Within ML-DD-RSH-CAM, substitutional F on the O site in LaWO4Br in No. 2 (remark: further charges may be stable) is found to have a transition level above valence band (0/-1) of 4.01 eV. Within ML-DD-RSH-CAM, substitutional N on the S site in Cu3VTe2S2 in No. 35 (remark: further charges may be stable) is found to have a transition level above valence band (0/-1) of 0.25 eV. Within ML-DD-RSH-CAM, Mg on La's site in La2O3 in P-3m1 (remark: further charges may be stable) is found to have a transition level above valence band (0/-1) of 1.76 eV. Within ML-r2SCAN with HSE06 band edges, interstitial As in CaAs2O6 in P-31m (remark: further charges may be stable) is found to have a transition level above valence band (0/-1) of 4.80 eV. The Te vacancy in GaTe in No. 12 was studied in ML-r2SCAN+rVV10 with HSE06 band edges (remark: further charges may be stable), where its transition level above valence band (0/-1) equals 0.85 eV. Substitutional Co on the Ti site in Al2TiO5 in No. 63 was studied in ML-r2SCAN with HSE06 band edges (remark: further charges may be stable), where its transition level above valence band (0/-1) equals 2.03 eV. Substitutional Li on the Cd site in ordered Cd0.75Zn0.25Se in No. 215 was studied in ML-r2SCAN+rVV10 with HSE06 band edges (remark: further charges may be stable), where its transition level above valence band (0/-1) equals 0.12 eV. Within ML-DFT-HSE06, substitutional Te on the Sb site in Li3Zn2SbO6 in No. 12 (remark: further charges may be stable) is found to have a transition level above valence band (0/-1) of 3.84 eV. Within ML-r2SCAN+rVV10 with HSE06 band edges, substitutional O on the F site in BaSb2F12 in No. 2 (remark: further charges may be stable) is found to have a transition level above valence band (0/-1) of 4.27 eV. Substitutional N on the Ge site in ordered Ge0.25Si0.75 in No. 115 was studied in ML-DD-RSH-CAM (remark: further charges may be stable), where its transition level above valence band (0/-1) equals 0.77 eV. The Zn vacancy in Sr3ZnPtO6 in No. 167 was studied in ML-DD-RSH-CAM (remark: further charges may be stable), where its transition level above valence band (0/-1) equals 1.50 eV. Substitutional Ni on the Mg site in Ba2MgBi2 in No. 36 was studied in ML-r2SCAN+rVV10 with HSE06 band edges (remark: further charges may be stable), where its transition level above valence band (0/-1) equals 0.39 eV. Within ML-DFT-HSE06, a Sn antisite on the Se site in Na2Sn2Se3 in No. 9 (remark: further charges may be stable) is found to have a transition level above valence band (0/-1) of 0.97 eV. A substitutional N dopant in Se in No. 152 was studied in ML-r2SCAN+rVV10 with HSE06 band edges (remark: further charges may be stable), where its transition level above valence band (0/-1) equals 0.61 eV. Within ML-DFT-HSE06, substitutional Pd on the Hf site in Sr7Hf(BO3)6 in No. 148 (remark: further charges may be stable) is found to have a transition level above valence band (0/-1) of 1.79 eV. Within ML-DFT-HSE06, the O self-interstitial in LiPa3O8 in No. 221 (remark: further charges may be stable) is found to have a transition level above valence band (0/-1) of 1.70 eV. Within ML-r2SCAN with HSE06 band edges, substitutional Li on the Cu site in CuSeO3 in No. 62 (remark: further charges may be stable) is found to have a transition level above valence band (0/-1) of 1.02 eV. Within ML-r2SCAN+rVV10 with HSE06 band edges, substitutional Tl on the Pb site in PbO in No. 129 (remark: further charges may be stable) is found to have a transition level above valence band (0/-1) of 0.41 eV. C on N's site in AlSi3N5 in Cmc21 was studied in ML-r2SCAN with HSE06 band edges (remark: further charges may be stable), where its transition level above valence band (0/-1) equals 2.08 eV. Within ML-r2SCAN with HSE06 band edges, substitutional Mg on the Ga site in Ga2Se3 in No. 9 (remark: further charges may be stable) is found to have a transition level above valence band (0/-1) of 0.45 eV. Within ML-r2SCAN with HSE06 band edges, interstitial C in C34H28N6O2 in P-1 (remark: further charges may be stable) is found to have a transition level above valence band (0/-1) of 2.65 eV. Within ML-DFT-HSE06, N on O's site in Lu3Ga5O12 in Ia-3d (remark: further charges may be stable) is found to have a transition level above valence band (0/-1) of 2.46 eV. N on O's site in Ca4LaO(BO3)3 in Cm was studied in ML-r2SCAN with HSE06 band edges (remark: further charges may be stable), where its transition level above valence band (0/-1) equals 2.58 eV.